| Compound | Space group | Case | Method | Remark | Result |
|---|---|---|---|---|---|
| Ag₂PPd₅W | C2/m, #12 | - | ML-DFT-PBEsol | - | predicted energy gap 0.00 eV |
| NbV₃O₁₀ | P4/n, #85 | - | ML-r2SCAN+rVV10 | without LO-TO splitting | highest optical phonon frequency at Γ 1035 1/cm |
| amorphous Y₁₉.₄Si₁₅.₇Mg₂.₂O₆₂.₇ | - | - | an ML model of a learned potential | - | mass density 4.02 g/cm3 |
| NbTa on amorphous HfSiO4 with 2 O/nm² between them | - | - | ML-DFT-r2SCAN | a learned potential made the glass; this method failed a lab check | Φ_m,eff 4.20 eV |
| amorphous GeAs (atomic ratio Ge:As = 84:16) | - | - | ML-r2SCAN+D3 | a learned potential made the glass | predicted band gap E_g excluding band-tail states 1.30 eV |
| GaAs₀.₅Sb₀.₅/In₀.₇₅Al₀.₂₅As₀.₅P₀.₅ interface, (001) orientation, at the in-plane lattice constant of GaSb | - | - | ML-HSE06 + SOC | this method failed a lab check | conduction band offset E_c(In₀.₇₅Al₀.₂₅As₀.₅P₀.₅) − E_c(GaAs₀.₅Sb₀.₅) 0.09 eV |
| W | Im-3m, #229 | dilute Bi impurity | ML-DFT-r2SCAN | - | ΔH_sol (elemental solute reference) 3.99 eV |
| GeSiF₆ (100) surface | Fm-3m, #225 | from the bulk band edges | ML-DFT-HSE06 | - | ionization potential 9.14 eV |
| Al with F in solid solution (750 K) | - | - | ML-DFT-r2SCAN | - | intergranular segregation free energy -0.73 eV |
| EuSi₂/Si (001) Schottky contact, with Sb segregation | - | - | ML-r2SCAN with HSE06 band edges | this method failed a lab check | electron Schottky barrier 0.42 eV |
| PdBr₂ | P-3m1, #164 | evaluated at temperature T = 300 K | ML-r2SCAN+U+rVV10 | - | lattice thermal conductivity without isotope scattering 3.04 W/m-K |
| In0.3125Ga0.6875As0.75Sb0.25/GaAs on InP(001) | - | - | ML-HSE06 + SOC | this method failed a lab check | conduction band offset E_c(GaAs) − E_c(In₀.₃₁₂₅Ga₀.₆₈₇₅As₀.₇₅Sb₀.₂₅) 0.09 eV |
| C9H11Cl3N2O5 | P-1 | - | ML-DFT-r2SCAN | - | shear modulus of elasticity 6.3 GPa |
| YSF | P4/nmm, #129 | vacant S site (Va_{S}) | ML-DFT-HSE06 | further charges may be stable | acceptor ionization energy (0/-) 2.65 eV |
| Al₂Zn₇Cd₈S₁₈ | Fmmm, #69 | - | ML-r2SCAN+rVV10 | - | E_form -0.87 eV per atom |
| Ni6Al2C | Fm-3m | (111) surface | ML-DFT-r2SCAN | - | work function Φ 5.08 eV |
| Mo-terminated Mo₃Si (110) covered by Rh (001) | - | - | ML-r2SCAN+rVV10 | this method failed a lab check | ideal work of separation 5.50 J/m² |
| Sc₅H₆Cl₄ | Cmcm, #63 | - | ML-DFT-r2SCAN | without LO-TO splitting | highest optical phonon frequency at Γ 1282 1/cm |
| Fe₄Ta₂O₉ (10-1) surface | C2, #5 | from the bulk band edges | ML-DFT-HSE06 | - | ionization potential 5.44 eV |
| K₃(NO₃)₂(N₃) | Cmc2₁, #36 | Va_{K} migration, ion charge: 1, path: the easiest | ML-HSE06 on a learned potential's paths | - | activation energy for migration 0.41 eV |
| Cu with Tl in solid solution (700 K) | - | - | ML-DFT-r2SCAN | - | intergranular segregation free energy -0.73 eV |
| MgEr/Si (110) Schottky contact, with P segregation | - | - | ML-DFT-r2SCAN | - | γ_int -0.93 J/m² |
| AuGaTe₂ (100) surface | P4₂/mbc, #135 | - | ML-DFT-r2SCAN | - | work function Φ 4.95 eV |
| CaLa₂CrO₆ | P-1, #2 | - | ML-r2SCAN+U | - | CBM effective mass 5.2 m_0 |
| amorphous Al–Hf–In–O–N (22.9 at.% Al, 12.7 at.% Hf, 6.8 at.% In, 32.8 at.% O and 24.8 at.% N) | - | - | ML-r2SCAN+rVV10 | a learned potential made the glass | formation energy per atom -2.32 eV per atom |
| Li₁₂Ac₄U₄MnO₂₁ | P4bm, #100 | - | ML-r2SCAN+U | - | predicted energy gap 1.08 eV |
| Li₂AlBS₄ | I-4, #82 | S-on-B antisite (S_{B}) | ML-r2SCAN with HSE06 band edges | further charges may be stable | acceptor ionization energy (0/-) 1.97 eV |
| Y₂MnF₈ | C2/m, #12 | - | ML-DFT-HSE06 | - | predicted energy gap 6.46 eV |
| PtGeO4 | P2/m | - | ML-r2SCAN, quasi-harmonic to first order | - | r²SCAN orientation-averaged coefficient of linear thermal expansion at room temperature 5.1 ppm/K |
| In₀.₉₃₇₅Al₀.₀₆₂₅As/GaAs₀.₈₇₅Sb₀.₁₂₅ interface, (110) orientation, at the in-plane lattice constant of GaSb | - | - | ML-HSE06 + SOC | this method failed a lab check | valence band offset E_v(In₀.₉₃₇₅Al₀.₀₆₂₅As) − E_v(GaAs₀.₈₇₅Sb₀.₁₂₅) -0.37 eV |
| Ag₂VO₂(AsO₄) | P-1, #2 | Cl replacing O (Cl_{O}) | ML-r2SCAN with HSE06 band edges | further charges may be stable | (+/0) donor level above the valence band 1.67 eV |
| TiPdCuGa | Cmm2, #35 | - | ML-DFT-r2SCAN | - | predicted energy gap 0.00 eV |